Rough figures, taken from calculations and perturbed at random

approximate HSE06 gives C at an Al site next to substitutional Ti on the Al sublattice in corundum (Al2O3) a binding energy of the pair in charge state +2 of 0.5 eV.